These calculated values have been blurred a little, so none is exact

When the V_O-V_O pair in hafnon, HfSiO4 is calculated with approximate HSE06, the transition level above valence band (-2/-3) is 5.99 eV.
When a chlorine atom occupying an oxygen site next to a germanium atom occupying a zirconium site in monoclinic ZrO2 is calculated with approximate HSE06 (remark: Cl_O–Ge_Zr(+5) may not be converged; the host may rearrange around Cl_O–Ge_Zr(+5)), the thermodynamic charge transition level (+5/+1) from the valence band is 0.26 eV.
We ran approximate HSE06 on a complex of N in place of one S atom and a S vacancy in 2H-MoS2 (P63/mmc) and found that its transition level above valence band (0/-1) is 0.33 eV.
When migration of interstitial platinum in SiO2 (P3221) (α-quartz, charge +2) is calculated with approximate r2SCAN, the hopping barrier for long-range diffusion (along [0 0 1]) is 0.79 eV.
We ran approximate HSE06 on the nearest-neighbour configuration of one Li atom in place of a host Ga atom and substitutional N on the O site in β-Ga2O3 and found that its binding energy (positive if they attract) (between neutral defects) is 1.45 eV.
When the Si_Hf-F_i complex in monoclinic HfO2 (P21/c) is calculated with approximate HSE06 (remark: Si_Hf–F_i(+2) can rearrange into a lower defect; Si_Hf–F_i can rearrange into a lower defect; the host may rearrange around Si_Hf–F_i(+2); F_i(+1) can rearrange into a lower defect; F_i can rearrange into a lower defect), the energy gain upon Si_Hf(+1) + F_i(+1) → Si_Hf–F_i(+2) is 0.51 eV.
When substitutional Na on the Mg sublattice beside substitutional N on the O sublattice in MgO (Fm-3m) is calculated with approximate HSE06 (remark: N_O–Na_Mg(+4) may not be converged), the thermodynamic charge transition level (+4/+3) from the valence band is 0.03 eV.
When the nearest-neighbour pair of the N_O substitutional defect and the Zn-on-In substitution in bixbyite In2O3 (Ia-3) is calculated with approximate HSE06, the pair binding energy (N_O(+2) + Zn_In(-1) → N_O–Zn_In(+1)) is 1.56 eV.
When interstitial O as a nearest neighbour of a single C atom replacing Al in sapphire (Al2O3) is calculated with approximate HSE06, the binding energy (positive if they attract) (between neutral defects) is 2.66 eV.
When Al_Ga–V_Ga pair in the -3 charge state in zinc-blende GaAs is calculated with approximate r2SCAN, the migration energy (in all three dimensions) is 2.49 eV.
We ran approximate r2SCAN on interstitially diffusing C carrying total charge 0 in zinc-blende ZnSe (unpaired electrons: 2) (remark: If the spin changes on the way, to 0 unpaired electrons, the barrier in r2SCAN could be as low as 0.99 eV; If the spin changes on the way, to 0 unpaired electrons, the barrier in HSE06 could be as low as 0.88 eV; In r2SCAN, in the smaller cell, this record's own spin lies at only 0.86 eV at the highest saddle of the path with 0 unpaired electrons) and found that its diffusion barrier (in all three dimensions) is 1.51 eV.
When P on Si's site next to P on Si's site in β-Si3N4 is calculated with approximate HSE06, the depth of the 0/-2 level below the CBM is 1.57 eV.
We ran approximate HSE06 on the In_Sn-Zn_Sn pair in rutile SnO2 (P42/mnm) (remark: the host may rearrange around In_Sn–Zn_Sn(0)) and found that its neutral binding energy is 0.92 eV.
When the interstitial B atom, q = -1 in wurtzite BeO is calculated with approximate r2SCAN, the migration energy (within the (0 0 1) plane) is 0.57 eV.
When the Zn_Cu-Zn_Cu complex in cuprite (Cu2O) is calculated with approximate HSE06, the binding energy at E_F = the valence band's top is -0.11 eV.
When a Ca_La substitution paired with a N_O substitution in rhombohedral LaAlO3 (R-3c) is calculated with approximate HSE06 (remark: Ca_La–N_O(+6) may not be converged), the fixed-charge binding energy for Ca_La(+1) + N_O(+4) + h⁺ → Ca_La–N_O(+6) is 2.4 eV.
We ran approximate HSE06 on the Si_Ga-V_As complex in CuAu-I ordered InGaAs2 (P-4m2) (an ordered alloy) and found that its fixed-charge binding energy for Si_Ga(+1) + v_As(+1) + e⁻ → Si_Ga–v_As(+1) is -0.1 eV.
We ran approximate HSE06 on the Sb_Si-V_Si complex in zinc-blende SiGe (F-43m) (an ordered alloy) (remark: Sb_Si–v_Si(-1) can rearrange into a lower defect; Sb_Si–v_Si(-2) can rearrange into a lower defect; Sb_Si–v_Si can rearrange into a lower defect) and found that its ε(-1/-2) referenced to the valence band edge is 0.59 eV.
We ran approximate HSE06 on C at a S site paired with a H atom at an interstitial site in 2H-WS2 and found that its association energy for C_S(-1) + H_i(0) → C_S–H_i(-1) is 4.07 eV.
When a complex of F at an O site and substitutional Ti on the Hf sublattice in HfZrO4 (Pc) (an ordered alloy) is calculated with approximate HSE06, the fixed-charge binding energy (q = 0) is 0.66 eV.
We ran approximate HSE06 on a complex of In on the Zn site and a N_O substitution in wurtzite ZnO (P63mc) and found that its binding energy (positive if they attract) (In_Zn(+1) + N_O(-1) → In_Zn–N_O(0)) is 1.19 eV.
We ran approximate r2SCAN on Ni atom at an interstitial site with charge 0 in Y3Al5O12 (garnet) and found that its migration enthalpy (in all three dimensions) is 0.77 eV.
We ran approximate HSE06 on a vacancy of O next to interstitial H in α-SnO (P4/nmm) (remark: the atom fills the vacancy) and found that its fixed-charge binding energy (q = +1) is 1.58 eV.
We ran approximate HSE06 on the 1NN complex of a single Si vacancy with a vacant C site in 4H-SiC and found that its ε(-2/-3) − E_V is 3.4 eV.